Surrogate-model predictions

cubic Ge(100) grown on hexagonal PbI2(0001) | ML-r²SCAN+rVV10 | ideal work of separation (W_sep): 0.25 J m-2
cubic RuAl(111) grown on hexagonal Ho(10-11) | ML-r²SCAN+rVV10 | ideal work of separation (W_sep): 4.33 J m-2
D03 LaMg3(110) grown on rhombohedral Ba3W2O9(01-12) | ML-r²SCAN+rVV10 (remark: this method failed a lab check: work of separation) | ideal work of separation (W_sep): 0.97 J m-2
Pbcn Mo2C(101) on P-3m1 Co2AlSi2(0001) | ML-r²SCAN+rVV10 | ideal work of separation (W_sep): 3.85 J m-2